Machine-learning estimates, not calculations

crystal; space group; case; method; remark; result
ferroelectric orthorhombic HfO2; -; Fe–F defect pair (Fe_{Hf}–F_{i}); ML-HSE06 hybrid DFT; -; pairing energy (positive means attraction) for Fe_{Hf}^+ + F_{i}^0 → (Fe_{Hf}–F_{i})^+ 0.46 eV
4H-SiC; P63mc, No. 186; Au–C defect pair (Au_{Si}–C_{i}); ML-estimated HSE06 hybrid DFT; -; pairing energy (positive means attraction) for Au_{Si}^2- + C_{i}^0 → (Au_{Si}–C_{i})^2- 2.03 eV
alpha-Al2O3; R-3c, No. 167; Fe–Re defect pair (Fe_{Al}–Re_{Al}); ML-estimated HSE06 hybrid DFT; shallow levels aren't counted; (+/0) thermodynamic transition level above the valence band edge 3.66 eV